Values estimated by a neural network for known or invented materials.

HfTiNi₄V₂ (space group P4/mmm)
functional: ML-DFT-r2SCAN
elastic shear modulus: 47 GPa

HfGe2 on GaAs(001)
functional: ML-DFT-r2SCAN
specific interfacial energy: 0.2 J m⁻²

LaZn₅/SiGe(110)
functional: ML-DFT-r2SCAN
specific interfacial energy: 0.6 J m⁻²

ThAu3 (space group Pm-3m), (110) surface
functional: ML-DFT-r2SCAN
surface energy γ: 1.0 J m⁻²

LaGaO₃/NaTa₀.₅Sb₀.₅O₃ heterostructure, pseudomorphic on LaAl₀.₇₅Sc₀.₂₅O₃(001)
functional: an ML model of a dielectric-dependent hybrid+SOC
remark: this method failed a lab check
CBO (NaTa₀.₅Sb₀.₅O₃ − LaGaO₃): -0.8 eV

Si₀.₈Sc₀.₂N₁.₂₇ in contact with 4H-SiC
functional: ML-r²SCAN with hybrid band edges
remark: a learned potential made the glass; this method failed a lab check
conduction band offset (barrier for electrons): 1.0 eV

Ta₅B₆/AlGaN₂(0001)
functional: ML-DFT-r2SCAN
specific interfacial energy: 1.5 J m⁻²

AcAl₃Cu₂₁Ge₃ (space group P6₃/mmc)
functional: ML-DFT-r2SCAN
bulk resistivity at room temperature: 20 micro-ohm cm